| compound | symmetry | system | theory | remark | result |
|---|---|---|---|---|---|
| GdO2 | P4/mmm | - | ML-r²SCAN | - | average linear thermal expansion coefficient at 300 K 9.4 ppm/K |
| intermetallic ScPd2Mg | Fm-3m, No. 225 | magnesium–palladium anti-site defect pair, charge: 0 | ML-r²SCAN | - | energy cost of swapping two nearby atoms 1.22 eV |
| orthorhombic SrZrO3(001)/K2S(110) heterointerface, lattice match 2 | - | - | ML-r2SCAN+rVV10 with HSE06 band edges | - | valence band offset of SrZrO3 with respect to K2S -1.33 eV |
| In2Ga2Fe9Si3Ge | I4/mmm | (110) surface | ML-RPBE | - | adsorption energy of atomic nitrogen at the GGA-RPBE level -0.34 eV |
| lutetium niobate | P2/c, No. 13 | (120) facet | ML-r²SCAN | - | valence band maximum below the vacuum level 7.31 eV |
| Co3ZnGa3 | P21/m | - | ML-r²SCAN | - | formation energy from the elements -0.10 eV atom⁻¹ |
| Cu3Se2 on Si(001), with segregated Ge | - | - | ML-r2SCAN with HSE06 band edges | this method failed a lab check | n-type barrier height 0.45 eV |
| junction between BaHfxTi1−xO3 (x = 0.75) and KNbO3, strained to AgTaO3 (001) | - | - | an ML model of a dielectric-dependent hybrid + SOC | this method failed a lab check | valence band offset of BaHf0.75Ti0.25O3 with respect to KNbO3 -0.12 eV |
| P6222 TaGe2(10-10) on Fm-3m CaS(100) | - | - | ML-r2SCAN+rVV10 with HSE06 band edges | this method failed a lab check | n-type barrier height 0.87 eV |
| Y4Sb3O | C2/m, No. 12 | (201) facet | ML-r²SCAN | - | γ_surf 0.70 J/m² |
| Na5Te (sodium telluride) | Pmmn, No. 59 | (010) facet | ML-r²SCAN | - | vacuum work function 2.51 eV |
| Ti2AlC(0001) on MgAg(100) | - | - | ML-r2SCAN+rVV10 | this method failed a lab check | ideal work of separation (W_sep) 3.21 J/m² |
| Mg3Nb4V4Ag | Fmmm | - | ML-r²SCAN | - | plasma frequency ωp 2.82 eV |
| lead tetrafluoride | I4/mmm, No. 139 | (001) facet, from the bulk band edges | ML-r2SCAN+rVV10 | - | valence band maximum below the vacuum level 10.99 eV |
| Ni3MnK3CsO8 | P-1, No. 2 | - | ML-r²SCAN | - | electron effective mass 17.6 m_e |
| CoNbO4 (cobalt niobium oxide) | I4_1md, No. 109 | Va(O)^0, O-rich | ML-HSE | - | formation energy E_f 3.00 eV |
| HfSi/diamond(001) contact | - | - | ML-r²SCAN | - | interfacial energy γ 3.61 J/m² |
| C13H10INO4 | P-1, No. 2 | - | ML-r2SCAN+rVV10 | - | formation energy from the elements -0.20 eV atom⁻¹ |
| Cl dissolved in Mo at 800 K | - | - | ML-r²SCAN | - | ΔG_seg at grain boundaries -2.21 eV |
| amorphous S18Ga4Te78 | - | - | ML-r2SCAN+rVV10 | a learned potential made the glass | E_form 0.07 eV atom⁻¹ |
| intermetallic Ca2Ni2Al3 | C2/m, No. 12 | (010) facet | ML-r²SCAN | - | γ_surf 1.29 J/m² |
| Ti4NSi5 | I4/m, No. 87 | - | ML-r²SCAN | - | intrinsic resistivity at 300 K 31.2 μΩ cm |
| TiCoSb(110) on InGaAs2(100) [zincblende (110)] | - | - | ML-r2SCAN+rVV10 | this method failed a lab check | ideal work of separation (W_sep) 2.38 J/m² |
| Ga2Ca4Se2S5 | P4/mbm, No. 127 | at 300 K | ML-r2SCAN+rVV10 | - | κ_lat without phonon-isotope scattering 1.76 W/mK |